Properties predicted by machine learning.

[ML-r²SCAN+rVV10 with HSE06 band edges] P-6m2 NbN(10-10) on I-42d AgAlTe2(101) (remark: this method failed a lab check): electron barrier = 1.66 eV
[ML-r²SCAN+rVV10 with HSE06 band edges] Fm-3m Al(111) on Pmn21 AgCu2PS4(010) (remark: this method failed a lab check): electron barrier = 1.34 eV
[ML-r²SCAN+rVV10 with HSE06 band edges] Cmcm TaB(111) on Pmc21 InGaN2(100) [wurtzite (11-20)] (remark: this method failed a lab check): electron barrier = -0.28 eV
[ML-r²SCAN+rVV10 with HSE06 band edges] orthorhombic P(010) with a bcc Cr(110) overlayer (remark: this method failed a lab check): electron barrier = 0.27 eV
[ML-r²SCAN+rVV10 with HSE06 band edges] Pm-3m LaCd(100) on I4122 CdAs2(110) (remark: this method failed a lab check): electron barrier = 0.02 eV
[ML-r²SCAN+rVV10 with HSE06 band edges] cubic PbTe(110) with an orthorhombic ScSi(111) overlayer, lattice match 2 (remark: this method failed a lab check): electron barrier = -0.36 eV
[ML-r²SCAN+rVV10 with HSE06 band edges] rhombohedral KPrTe2(0001) with a cubic HfRu(110) overlayer (remark: this method failed a lab check; 4f levels left out): electron barrier = 1.71 eV
[ML-r²SCAN+rVV10 with HSE06 band edges] trigonal MgBr2(0001) with an AlB2-type YSi2(10-10) overlayer, lattice match 2 (remark: this method failed a lab check): electron barrier = 1.74 eV
[ML-r²SCAN+rVV10 with HSE06 band edges] trigonal CaZn2P2(0001) with a rock-salt HoS(100) overlayer (remark: this method failed a lab check; 4f levels left out): electron barrier = 0.46 eV
[ML-r²SCAN+rVV10 with HSE06 band edges] P63/mmc Ru(10-11) on I-42d AgInSe2(103), fit 2 (remark: this method failed a lab check): electron barrier = -0.07 eV
[ML-r²SCAN+rVV10 with HSE06 band edges] hexagonal BeO(10-10) with a fcc Pt(111) overlayer (remark: this method failed a lab check): electron barrier = 5.58 eV
[ML-r²SCAN+rVV10 with HSE06 band edges] Pnma Pt2Ge3(100) on I-42d AgAlTe2(110) (remark: this method failed a lab check): electron barrier = 1.23 eV
[ML-r²SCAN+rVV10 with HSE06 band edges] orthorhombic AlGaN2(100) [wurtzite (11-20)] with a TiSi2(021) [Cmcm] overlayer, lattice match 3 (remark: this method failed a lab check): electron barrier = 1.56 eV
[ML-r²SCAN+rVV10 with HSE06 band edges] Pnma PtSi(100) on I-4 ZnGa2Se4(100) (remark: this method failed a lab check): electron barrier = 1.36 eV
[ML-r²SCAN+rVV10 with HSE06 band edges] orthorhombic TlF(001) with a hexagonal Cr2AlC(0001) overlayer, lattice match 3 (remark: this method failed a lab check): electron barrier = 0.97 eV
[ML-r²SCAN+rVV10 with HSE06 band edges] trigonal GeO2(10-11) with a cubic CoSi2(110) overlayer (remark: this method failed a lab check): electron barrier = 1.01 eV
[ML-r²SCAN+rVV10 with HSE06 band edges] rhombohedral InF3(01-12) with a cubic PtAl(111) overlayer (remark: this method failed a lab check): electron barrier = 0.53 eV
[ML-r²SCAN+rVV10 with HSE06 band edges] trigonal CaMg2Bi2(0001) with a hexagonal NbB2(11-20) overlayer (remark: this method failed a lab check): electron barrier = 0.65 eV
[ML-r²SCAN+rVV10 with HSE06 band edges] trigonal Ge2As2Te5(0001) with a rhombohedral Pt3Te4(0001) overlayer, lattice match 2 (remark: this method failed a lab check): electron barrier = 0.22 eV
[ML-r²SCAN+rVV10 with HSE06 band edges] monoclinic In6S7(101) with a hexagonal Ho(10-10) overlayer (remark: this method failed a lab check; 4f levels left out): electron barrier = -0.04 eV
[ML-r²SCAN+rVV10 with HSE06 band edges] tetragonal BaCu2O2(100) with a cubic MgPd(111) overlayer (remark: this method failed a lab check): electron barrier = 0.83 eV
[ML-r²SCAN+rVV10 with HSE06 band edges] monoclinic As2Te3(100) with a tetragonal WSi2(001) overlayer (remark: this method failed a lab check): electron barrier = 0.24 eV
[ML-r²SCAN+rVV10 with HSE06 band edges] rock-salt LiI(100) with a fcc Pb(100) overlayer (remark: this method failed a lab check): electron barrier = 2.55 eV
[ML-r²SCAN+rVV10 with HSE06 band edges] perovskite BiRhO3(110) with a fcc Cu(110) overlayer (remark: this method failed a lab check): electron barrier = 0.65 eV